Learned estimates of DFT results for possibly hypothetical materials:

When DyH₂ (110)/SnF₃ (111) is calculated with ML-r²SCAN+rVV10 with HSE06 band edges (remark: this method failed a lab check; 4f levels left out), the φ_Bn is 0.6 eV.
When orthorhombic CSc₅Ni [Cmcm, orthorhombic] is calculated with ML-r2SCAN, the bare plasma frequency ω_pl is 1.8 eV.